Bi4Sn2AuNi (P3, trigonal), Au_Ni + Ni_Au antisite pair, charge: 0; ML-DFT (r2SCAN); formation energy of a pair of neighbouring anti-site defects: 0.24 eV